Machine-learning estimates, not calculations

crystal	space group	case	theory	remark	result
α-Al2O3	-	barium replacing an aluminum atom next to a V_Al vacancy	ML-predicted HSE06	shallow levels aren't counted	location of ε(-3/-4) above the valence band edge 3.18 eV
4H-SiC	P63mc	C on Si's site next to interstitial Na	estimated HSE06	shallow levels aren't counted	transition level above valence band (+1/-1) 2.97 eV
monoclinic HfO2	-	single Na atom replacing Hf paired with an interstitial K atom at nearest-neighbour distance	surrogate HSE06	shallow levels aren't counted	thermodynamic +1/0 level above the valence band 0.55 eV
monoclinic ZrO2	-	nearest-neighbor pair of a F interstitial and Re replacing a Zr atom	surrogate HSE06	shallow levels aren't counted	(-1/-2) level measured from the valence band maximum 4.91 eV
monoclinic Ga2O3	-	first-neighbour pair formed by Li substituting for Ga and the Re-on-Ga substitution	estimated HSE06	shallow levels aren't counted	transition level above valence band (+1/0) 2.03 eV
bixbyite In2O3	-	O substituting for In paired with a V_In vacancy	ML-estimated HSE06	shallow levels aren't counted	position of the +2/+1 level above the VBM 0.87 eV